Surrogate-model predictions for possibly hypothetical materials (not first-principles results)

compound  symmetry  system  method  remark  result
AuIrBr6  P-31m, trigonal  -  ML-r2SCAN+U+rVV10  -  intraband plasma frequency 0.92 eV
amorphous Ir54Si46 oxide  -  -  ML-r2SCAN with HSE06's shift  a learned potential made the glass; this method failed a lab check  predicted band gap energy by the Tauc method 4.06 eV
Zr2MnRh  P4/mmm, tetragonal  -  ML-r2SCAN  -  bulk elastic modulus 120 GPa
MgZnPt2S4  P-4m2, tetragonal  -  ML-r2SCAN+rVV10  -  average electron effective mass 0.49 m₀
CdSe/In0.3125Al0.5625Ga0.125As0.4375Sb0.5625 heterojunction grown on GaSb(110)  -  -  ML-HSE06 with spin–orbit coupling  this method failed a lab check  hole barrier from the first layer into the second layer -1.10 eV
(10-17) Mg15O16 surface  R-3m, rhombohedral  -  ML-RPBE  -  E_ads(H) from RPBE -0.48 eV
Ge(110) covered by LaSe  -  -  ML-r2SCAN  -  specific interface energy γi 0.64 J m⁻²
diamond(110) covered by TiSb2  -  -  ML-r2SCAN with HSE06 band edges  this method failed a lab check  n-type barrier height 4.21 eV
(10-12) NaLaCd2Te2S2 surface  P-3m1, trigonal  -  ML-r2SCAN  -  valence band maximum below the vacuum level 5.05 eV
F7H9NO2  P-1, triclinic  -  ML-r2SCAN+rVV10  -  G-modulus 7.2 GPa
UTa9N7  R3m, rhombohedral  neutral nitrogen vacancy, nitrogen-rich environment  ML-r2SCAN  -  defect formation enthalpy ΔHf 2.50 eV
TiS3 monolayer contacted by Ru(11-20)  -  -  ML-r2SCAN+rVV10  -  ideal work of separation (unrelaxed) 5.06 J m⁻²
PtSe2 monolayer contacted by Co(0001)  -  -  ML-r2SCAN+rVV10 with HSE06 band edges  this method failed a lab check  n-type barrier height 1.05 eV
c-BN(110) covered by Re2P  -  -  ML-r2SCAN with HSE06 band edges  this method failed a lab check  n-type barrier height 3.17 eV
BaSi on CdS(0001)  -  -  ML-r2SCAN with HSE06 band edges  this method failed a lab check  n-type barrier height -0.44 eV
Cu4RuIr3Si4  P-31m, trigonal  -  ML-r2SCAN  -  G-modulus 76 GPa
CdSe/In0.6875Al0.3125P heterojunction grown on GaAs(001)  -  -  ML-HSE06 with spin–orbit coupling  this method failed a lab check  electron barrier from the first layer into the second layer 0.95 eV
GaN(0001) covered by LaPt2  -  -  ML-r2SCAN with HSE06 band edges  this method failed a lab check  n-type barrier height 1.08 eV
MgZn2S3  Imm2  Pt on Mg's site, in the growth that favours it most  ML-r2SCAN with HSE06 band edges  further charges may be stable  formation energy with the Fermi level at midgap 1.79 eV
In0.1875Ga0.8125N/AlN heterojunction grown on AlN(10−10)  -  -  ML-HSE06 with spin–orbit coupling  this method failed a lab check  electron barrier from the first layer into the second layer 1.72 eV
Cu3Sc5S4  R-3m, rhombohedral  -  ML-r2SCAN  -  G-modulus 46.5 GPa
La17GdO24Cl6  P2/m, monoclinic  -  ML-HSE06  -  optical dielectric constant 3.65
Bi4Sb3As  I-42m, tetragonal  -  ML-r2SCAN+rVV10  without LO-TO splitting  top zone-centre optical mode 164 cm-1
Li2ZnNiSb2  F-43m, cubic  -  ML-r2SCAN  -  bulk elastic modulus 65 GPa